- amorphous GeTaZrOxNy (Ge:Ta:Zr = 63:26:11, O:N = 75:25): ML-r2SCAN with HSE06's shift (remark: a learned potential made the glass; this method failed a lab check) n(633 nm) 2.042
- amorphous Sn0.32In0.32Ge0.27W0.09O1.93: ML-r2SCAN with HSE06's shift (remark: a learned potential made the glass; this method failed a lab check) n(633 nm) 1.989
- amorphous Hf44Al37Sr19 oxide: ML-r2SCAN with HSE06's shift (remark: a learned potential made the glass; this method failed a lab check) n(633 nm) 1.870
- amorphous Si84B16 oxynitride with 40% N: ML-r2SCAN with HSE06's shift (remark: a learned potential made the glass; this method failed a lab check) n(633 nm) 1.681
- amorphous S79Sb21 oxide: ML-r2SCAN with HSE06's shift (remark: a learned potential made the glass; this method failed a lab check) n(633 nm) 1.729
- amorphous Zn0.35In0.31Sn0.22Ga0.12O1.435: ML-r2SCAN with HSE06's shift (remark: a learned potential made the glass; this method failed a lab check) n(633 nm) 2.076
- amorphous Si67Al33 oxynitride with 45% N: ML-r2SCAN with HSE06's shift (remark: a learned potential made the glass; this method failed a lab check) n(633 nm) 1.788
- amorphous Al84Sr16 oxide: ML-r2SCAN with HSE06's shift (remark: a learned potential made the glass; this method failed a lab check) n(633 nm) 1.666
- amorphous SiMgOxNy (Si:Mg = 85:15, O:N = 70:30): ML-r2SCAN with HSE06's shift (remark: a learned potential made the glass; this method failed a lab check) n(633 nm) 1.670
- glassy Te$_{23.28}$Ge$_{5.25}$Nb$_{3.28}$Ti$_{0.98}$O$_{67.21}$: ML-r2SCAN with HSE06's shift (remark: a learned potential made the glass; this method failed a lab check) n(633 nm) 2.127
- amorphous Zn0.54Si0.39Al0.07O1.425: ML-r2SCAN with HSE06's shift (remark: a learned potential made the glass; this method failed a lab check) n(633 nm) 1.704
- amorphous HfAlOxNy (Hf:Al = 55:45, O:N = 57:43): ML-r2SCAN with HSE06's shift (remark: a learned potential made the glass; this method failed a lab check) n(633 nm) 2.212